Estimated by a model fitted to DFT

When cubic platinum diphosphide (110) on a hexagonal tungsten diselenide (0001) substrate is calculated with surrogate r2SCAN+rVV10, the work of separation is 0.35 J/m².

We ran surrogate r2SCAN+rVV10 on Fm-3m Au(110) on P-3m1 Li2CeP2(10-11) (remark: this method failed a lab check: work of separation) and found that its work of separation is 1.67 J/m².

When a thallium(0001)/quartz-structured germanium dioxide (0001) stack is calculated with surrogate r2SCAN+rVV10 (remark: this method failed a lab check: a work of adhesion's change between two substrates), the work of separation is 0.47 J/m².

We ran surrogate r2SCAN+rVV10 on hexagonal chromium antimonide (10-10) on a cubic FeCo(110) substrate and found that its work of separation is 3.34 J/m².

We ran surrogate r2SCAN+rVV10 on hexagonal hafnium(0001) on an orthorhombic strontium hafnate (101) substrate (remark: this method failed a lab check: work of separation) and found that its work of separation is 1.93 J/m².

When hexagonal Zr<sub>2</sub>InN(0001) on a cubic PtIn<sub>2</sub>(110) substrate is calculated with surrogate r2SCAN+rVV10, the work of separation is 3.32 J/m².

We ran surrogate r2SCAN+rVV10 on orthorhombic copper germanium telluride (101) on a monoclinic Ir<sub>4</sub>Si<sub>5</sub>(100) substrate and found that its work of separation is 1.66 J/m².

We ran surrogate r2SCAN+rVV10 on cubic indium monotelluride (110) on an orthorhombic yttrium fluoride (010) substrate (remark: this method failed a lab check: work of separation) and found that its work of separation is 0.4 J/m².

We ran surrogate r2SCAN+rVV10 on Pm-3m ThRh3(110) on I4/mmm TiH2(101) and found that its work of separation is 3.51 J/m².

We ran surrogate r2SCAN+rVV10 on Cmcm Zr3AlN(010) on Pbam Ca2SnO4(010) (remark: this method failed a lab check: work of separation) and found that its work of separation is 4.5 J/m².

When tetragonal titanium diantimonide (101) on a tetragonal palladium sulfide (110) substrate is calculated with surrogate r2SCAN+rVV10 (remark: this method failed a lab check: work of separation), the work of separation is 1.55 J/m².

When hexagonal SrPd<sub>5</sub>(0001) on a tetragonal strontium orthotitanate (001) substrate is calculated with surrogate r2SCAN+rVV10 (remark: this method failed a lab check: work of separation), the work of separation is 1.22 J/m².